## Ga<sub>2</sub>AsSb(001)/V<sub>3</sub>Sb interface
ML-r2SCAN with HSE06 band edges results
remark: this method failed a lab check
electron barrier height: 0.21 eV

## Si(100)/V<sub>3</sub>Rh interface, with Sc segregated at the interface
ML-r2SCAN with HSE06 band edges results
remark: this method failed a lab check
electron barrier height: 0.44 eV

## 3C-SiC(110)/Pt<sub>5</sub>Ga<sub>3</sub> interface
ML-r2SCAN with HSE06 band edges results
remark: this method failed a lab check
electron barrier height: 0.67 eV

## BP(110)/TaRh<sub>3</sub> interface
ML-r2SCAN with HSE06 band edges results
remark: this method failed a lab check
electron barrier height: 1.33 eV